| Formula | Space group | Case | Functional | Result |
|---|---|---|---|---|
| Cu7Sc7Se16SnV | P2/m | - | ML-r2SCAN+rVV10 | direction-averaged phonon thermal conductivity of the isotopically pure crystal at 300 K from the Boltzmann transport equation with r2SCAN 1.25 W/m·K |
| FrLiCdS2 | P-1 | at 300 K | ML-r2SCAN | phonon thermal conductivity of the isotopically pure crystal 0.84 W/m·K |
| Ba3Y2O6 | P-3m1 | - | ML-r2SCAN | direction-averaged phonon thermal conductivity of the isotopically pure crystal at 300 K from the Boltzmann transport equation with r2SCAN 2.66 W/m·K |
| As2BaIr2 | P3221 | temperature: 300 | ML-r2SCAN | direction-averaged phonon thermal conductivity of the isotopically pure crystal at 300 K from the Boltzmann transport equation with r2SCAN 4.3 W/m·K |
| MgMoP2 | P63/mmc | - | ML-r2SCAN+rVV10 | direction-averaged phonon thermal conductivity of the isotopically pure crystal at 300 K from the Boltzmann transport equation with r2SCAN 24.3 W/m·K |
| K2Rb2Sb2Zn | R-3m | at T = 300 K | ML-r2SCAN+rVV10 | phonon thermal conductivity of the isotopically pure crystal 0.83 W/m·K |
| Br3CaK | Pnma | at T = 300 K | ML-r2SCAN+rVV10 | phonon thermal conductivity of the isotopically pure crystal 0.57 W/m·K |
| Ni3O2Sb2Se6 | P-3m1 | at T = 300 K | ML-r2SCAN+rVV10 | phonon thermal conductivity of the isotopically pure crystal 4.7 W/m·K |
| Bi21HfO25Rb4Sb7 | Pna21 | at T = 300 K | ML-r2SCAN | phonon thermal conductivity of the isotopically pure crystal 0.75 W/m·K |
| La2Se3Sn2Te3 | P21/c | at T = 300 K | ML-r2SCAN+rVV10 | phonon thermal conductivity of the isotopically pure crystal 0.68 W/m·K |
| Na7NbP4 | Pmn21 | - | ML-r2SCAN+rVV10 | direction-averaged phonon thermal conductivity of the isotopically pure crystal at 300 K from the Boltzmann transport equation with r2SCAN 1.10 W/m·K |
| Mg3Sn2O7 | Cmc21 | - | ML-r2SCAN | direction-averaged phonon thermal conductivity of the isotopically pure crystal at 300 K from the Boltzmann transport equation with r2SCAN 6.5 W/m·K |
| BaSrMnO4 | I4mm | at 300 K | ML-r2SCAN+U | phonon thermal conductivity of the isotopically pure crystal 6.3 W/m·K |
| BaCa3NaRb3Sb4 | P21/c | at T = 300 K | ML-r2SCAN+rVV10 | phonon thermal conductivity of the isotopically pure crystal 0.69 W/m·K |
| CaS4Sr3 | Cmmm | at T = 300 K | ML-r2SCAN+rVV10 | phonon thermal conductivity of the isotopically pure crystal 9.1 W/m·K |
| GeInPSr2 | P21/m | - | ML-r2SCAN | direction-averaged phonon thermal conductivity of the isotopically pure crystal at 300 K from the Boltzmann transport equation with r2SCAN 1.81 W/m·K |